# Values estimated by a neural network (not first-principles results)

When Zn₄SrSn₃ [P4/mmm, no. 123] is calculated with ML-r²SCAN, the estimated energy gap is 0.00 eV. We ran ML-r2SCAN+rVV10 on InGaAlP₃ [Imm2, no. 44] and found that its m_h* is 0.50 m_e.